Machine-learning estimates, not calculations

Crystal & Method & Remark & Work of separation per unit area [J m-2] \\
\hline
V3Sb(110) (Pm-3n)/ZnO(10-10) (P6_3mc) interface & ML-r2SCAN+rVV10 & this method failed a lab check: work of separation & 3.39 \\
Al(110) (Fm-3m)/Ti3AlC2(0001) (P6_3/mmc) interface & ML-r2SCAN+rVV10 & - & 3.47 \\
TiH2(101) (I4/mmm)/YbSi2(11-20) (P6/mmm) interface & ML-r2SCAN+rVV10 & - & 1.49 \\
F-43m BeS(110) on C2/m MgMoO4(010) & ML-r2SCAN+rVV10 & - & 0.69 \\
PdCoO2(0001) (R-3m)/CsCl(100) (Pm-3m) interface & ML-r2SCAN+rVV10 & this method failed a lab check: work of separation & 0.91 \\
Cmcm ScGe(001) on R-3m PdCoO2(0001) & ML-r2SCAN+rVV10 & - & 4.37 \\
LaYO3(001) (Pnma)/Pb2OClF(001) (Cmme) interface & ML-r2SCAN+rVV10 & - & 0.95 \\
4H SiC(11-20)/BaSe(100) (Fm-3m) interface & ML-r2SCAN+rVV10 & - & 0.77 \\